Estimates for ideal, clean interfaces

ML-estimated r²SCAN+rVV10 gives tetragonal BaNb7O9 (001) grown on B2 TbMg (100) a work of separation (WoS) of 2.53 J m⁻². ML-estimated r²SCAN+rVV10 gives cubic LaH2 (111) grown on orthorhombic AgCuS (100) (remark: this method failed a lab check: work of separation) a work of separation (WoS) of 1.59 J m⁻². ML-estimated r²SCAN+rVV10 predicts that tetragonal Mn2Au (001) grown on rock-salt PaN (100) has a work of separation (WoS) of 2.51 J m⁻². ML-estimated r²SCAN+rVV10 predicts that P4/mmm NbIr(101) on P21/m In6S7(001) (remark: this method failed a lab check: work of separation) has a work of separation (WoS) of 2.39 J m⁻². ML-estimated r²SCAN+rVV10 predicts that orthorhombic ScAlO3 (100) grown on SiO2 (001) [I-42d] has a work of separation (WoS) of 2.57 J m⁻². ML-estimated r²SCAN+rVV10 gives CsCl-type TbZn (110) grown on tetragonal Li2CN2 (101) (remark: this method failed a lab check: work of separation) a work of separation (WoS) of 0.84 J m⁻². ML-estimated r²SCAN+rVV10 predicts that tetragonal Sn (110) grown on rhombohedral CdCN2 (01-12) (remark: this method failed a lab check: work of separation) has a work of separation (WoS) of 0.47 J m⁻². ML-estimated r²SCAN+rVV10 gives orthorhombic Pd2B (101) grown on kagome CoSn (10-10) a work of separation (WoS) of 2.88 J m⁻². ML-estimated r²SCAN+rVV10 predicts that a Rh (111)/N-terminated TaN (0001) (tungsten carbide structure) stack (remark: this method has passed no lab check, and failed one on pairs that react) has an interfacial cleavage energy of 3.08 J m⁻². ML-estimated r²SCAN+rVV10 gives η′-Cu6Sn5 (001) grown on hexagonal LaGa2 (0001) a work of separation (WoS) of 2.29 J m⁻². ML-estimated r²SCAN+rVV10 gives orthorhombic CaTi2O4 (001) grown on bcc Ta (110) a work of separation (WoS) of 2.6 J m⁻². ML-estimated r²SCAN+rVV10 predicts that C15 HfMo2 (111) grown on rock-salt HoS (100) has a work of separation (WoS) of 2.5 J m⁻². ML-estimated r²SCAN+rVV10 predicts that P-3m1 HfTe2(0001) on P63/mmc Sr(0001) has a work of separation (WoS) of 1.28 J m⁻². ML-estimated r²SCAN+rVV10 predicts that C2/m As2Te3(100) on Fm-3m MgS(100) has a work of separation (WoS) of 0.24 J m⁻². ML-estimated r²SCAN+rVV10 predicts that fcc Ni (110) grown on monoclinic Ir4Si5 (10-1) has a work of separation (WoS) of 3.82 J m⁻². ML-estimated r²SCAN+rVV10 predicts that tetragonal MoO2 (001) grown on rhombohedral HgIn (01-12) has a work of separation (WoS) of 1.15 J m⁻².